# Predictions of a model fitted to DFT for real and hypothetical materials (not calculations)

ML-r2SCAN with HSE06 band edges predicts that a Ta-on-U substitution in Na₃Pb₂US₆ [C2/m, #12] (remark: further charges may be stable) has a transition level above valence band (+1/0) of 1.31 eV.

ML-DD-RSH-CAM predicts that Pb on Se's site in Ti3Pb2Se8 [C2/m] (remark: further charges may be stable) has a transition level above valence band (+1/0) of 0.68 eV.

ML-HSE06 predicts that a S antisite on the Cd site in Mg₂CdZn₂S₅ [Cmc2₁, #36] (remark: further charges may be stable) has a transition level above valence band (+1/0) of 0.86 eV.

ML-r2SCAN with HSE06 band edges gives a Ga-on-P substitution in AlPO₄ (aluminum orthophosphate) [P3₁21, #152] (remark: further charges may be stable) a transition level above valence band (+1/0) of 1.40 eV.

ML-r2SCAN with HSE06 band edges predicts that an As antisite on the Ga site in InGaAs₂ [P4̄m2, #115] (remark: further charges may be stable) has a transition level above valence band (+1/0) of 0.54 eV.

ML-r2SCAN with HSE06 band edges predicts that a Cr-on-In substitution in InAl₃As₄ [P4̄3m, #215] (remark: further charges may be stable) has a transition level above valence band (+1/0) of 0.39 eV.

ML-HSE06 predicts that a native O interstitial in MnO (manganese monoxide) [Fm3̄m, #225] (remark: further charges may be stable) has a transition level above valence band (+1/0) of 0.14 eV.

ML-r2SCAN with HSE06 band edges predicts that Zr on Y's site in Y2TiO5 [Pnma] (remark: further charges may be stable) has a transition level above valence band (+1/0) of 4.34 eV.

ML-HSE06 gives a Nd-on-Cd substitution in AgCd₂AlS₄ [I4̄2m, #121] (remark: further charges may be stable; 4f levels left out) a transition level above valence band (+1/0) of 2.47 eV.

ML-HSE06 gives C on N's site in SiN2 [Pa-3] (remark: further charges may be stable) a transition level above valence band (+1/0) of 0.51 eV.

ML-r2SCAN with HSE06 band edges gives interstitial H in NdPF [Pnma] (remark: further charges may be stable; 4f levels left out) a transition level above valence band (+1/0) of 0.87 eV.

ML-r2SCAN+rVV10 with HSE06 band edges gives a Zr-on-Cu substitution in Cu₂MgSnTe₄ [I4̄2m, #121] (remark: further charges may be stable) a transition level above valence band (+1/0) of 0.79 eV.